Predictions of a model fitted to DFT for real and hypothetical materials

When monoclinic Ba₂ZnSbAs (space group P2₁/m, no. 11) (at 300 K) is calculated with ML-r2SCAN+rVV10, the isochoric heat capacity is 1.15 MJ/(m³ K).
We ran ML-r2SCAN meta-GGA on Ba2Y6Zn24Cd4O39 (space group P63mc) (at 300 K) and found that its isochoric heat capacity is 2.62 MJ/(m³ K).
When orthorhombic BaNiO₃ (space group Pnma, no. 62) (at 300 K) is calculated with ML-r2SCAN+U, the isochoric heat capacity is 2.31 MJ/(m³ K).
When trigonal BiCoUO₆ (space group P-31c, no. 163) (at 300 K) is calculated with ML-r2SCAN+U, the isochoric heat capacity is 2.49 MJ/(m³ K).
We ran ML-r2SCAN+rVV10 on monoclinic Ba₃Y₂Bi₄ (space group C2/m, no. 12) (at 300 K) and found that its isochoric heat capacity is 0.99 MJ/(m³ K).
When orthorhombic HfPF (space group Pmmn, no. 59) (at 300 K) is calculated with ML-r2SCAN+rVV10, the isochoric heat capacity is 2.16 MJ/(m³ K).
We ran ML-r2SCAN+rVV10 on monoclinic NiHgFeS₃ (space group P2₁/m, no. 11) (at 300 K) and found that its isochoric heat capacity is 1.90 MJ/(m³ K).
When orthorhombic CsKAc₂Te₄ (space group P2₁2₁2₁, no. 19) (at 300 K) is calculated with ML-r2SCAN+rVV10, the isochoric heat capacity is 0.98 MJ/(m³ K).
We ran ML-r2SCAN meta-GGA on Ca2Ge14H7BrN24 (space group P-6m2) (at 300 K) and found that its isochoric heat capacity is 2.13 MJ/(m³ K).
When orthorhombic CsTbSnS₄ (space group P2₁2₁2₁, no. 19) (at 300 K) is calculated with ML-r2SCAN+rVV10, the isochoric heat capacity is 1.33 MJ/(m³ K).
When monoclinic Sr₂Se₂S₆ (space group P2₁/c, no. 14) (at 300 K) is calculated with ML-r2SCAN meta-GGA, the isochoric heat capacity is 1.51 MJ/(m³ K).
When rhombohedral SnMnGa₂O₆ (space group R3, no. 146) (at 300 K) is calculated with ML-r2SCAN+U, the isochoric heat capacity is 2.95 MJ/(m³ K).
We ran ML-r2SCAN+U on tetragonal BaSrZnF₆ (space group P4₂/mnm, no. 136) (at 300 K) and found that its isochoric heat capacity is 2.22 MJ/(m³ K).
We ran ML-r2SCAN+rVV10 on tetragonal CsErCdS₃ (space group I4/mmm, no. 139) (at 300 K) and found that its isochoric heat capacity is 1.43 MJ/(m³ K).
When triclinic Li₄GaSi₄B₃Se₁₆ (space group P-1, no. 2) (at 300 K) is calculated with ML-r2SCAN+rVV10, the isochoric heat capacity is 1.61 MJ/(m³ K).
We ran ML-r2SCAN meta-GGA on NiZnS (space group P213) (at 300 K) and found that its isochoric heat capacity is 2.65 MJ/(m³ K).
When monoclinic Ba₂TlNbO₆ (space group P2₁/c, no. 14) (at 300 K) is calculated with ML-r2SCAN meta-GGA, the isochoric heat capacity is 2.32 MJ/(m³ K).
When orthorhombic SrMg₂MnSe₄ (space group Cmcm, no. 63) (at 300 K) is calculated with ML-r2SCAN meta-GGA, the isochoric heat capacity is 1.66 MJ/(m³ K).
When orthorhombic PrYbS₃ (space group Cmcm, no. 63) (at 300 K) is calculated with ML-r2SCAN+rVV10, the isochoric heat capacity is 1.64 MJ/(m³ K).
We ran ML-r2SCAN meta-GGA on rhombohedral LiScS₂ (space group R-3m, no. 166) (at 300 K) and found that its isochoric heat capacity is 2.11 MJ/(m³ K).
We ran ML-r2SCAN+rVV10 on trigonal ScBe₃Zn₆P₉ (space group P3, no. 143) (at 300 K) and found that its isochoric heat capacity is 2.11 MJ/(m³ K).
We ran ML-r2SCAN+rVV10 on orthorhombic CsErSiS₄ (space group P2₁2₁2₁, no. 19) (at 300 K) and found that its isochoric heat capacity is 1.40 MJ/(m³ K).
When rhombohedral BaBi₂Se₄ (space group R-3m, no. 166) (at 300 K) is calculated with ML-r2SCAN+rVV10, the isochoric heat capacity is 1.31 MJ/(m³ K).
When monoclinic Cs₄KS₅ (space group Cm, no. 8) (at 300 K) is calculated with ML-r2SCAN meta-GGA, the isochoric heat capacity is 1.04 MJ/(m³ K).